crystal; symmetry; case; functional; remark; result
Ir2Sn2Zn4Li; No. 164; -; ML-r²SCAN; -; E_f -0.25 eV per atom
TlPTeO5; No. 62; -; ML-r²SCAN; -; high-frequency dielectric constant ε∞ (r2SCAN) 3.70
Y3CeNa4S8; No. 166; -; ML-r²SCAN; -; conduction-band effective mass 0.75 m₀
non-crystalline SiAlON (35.3 at.% Si, 2.3 at.% Al, 39.3 at.% O and 23.1 at.% N); -; -; ML-r2SCAN+rVV10; a learned potential made the glass; elastic modulus (E) 136 GPa
Ga2CaO4; No. 70; for T = 300 K; ML-r²SCAN; -; kL (no isotope scattering) 5.1 W m-1 K-1
HgSb2; No. 1; -; ML-HSE06; -; ion-clamped dielectric constant 19.6
Mn2GaS5C; No. 55; -; ML-r2SCAN+U; -; E_f -0.58 eV per atom
BiCsC; No. 12; -; ML-r2SCAN+rVV10; -; predicted band gap 0.52 eV